Estimated by a model fitted to DFT

Calculations on interstitial H complexed with Te at the O position in α-quartz silica with estimated hybrid DFT (HSE06) yield a pairing energy (> 0 is attractive) for Te_O^{×} + H_i′ -> (Te_O-H_i)′ of 0.87 eV. With estimated hybrid DFT (HSE06), we obtain for interstitial Ni complexed with Sc at the Hf position in polar orthorhombic hafnium oxide in Pca21 a pairing energy (> 0 is attractive) for neutral pair from neutral constituents of 3.08 eV. With ML-predicted hybrid DFT (HSE06), we obtain for Sb at the C position complexed with P at the C position in 4H-silicon carbide a pairing energy (> 0 is attractive) for P_C^{•} + Sb_C^{•} + 2 e⁻ -> (P_C-Sb_C)^{×} of -0.32 eV. With ML-estimated hybrid DFT (HSE06), we obtain for interstitial Mn complexed with a substitutional Pt dopant in silicon (Si) a pairing energy (> 0 is attractive) for Fermi energy at mid-gap of 1.27 eV.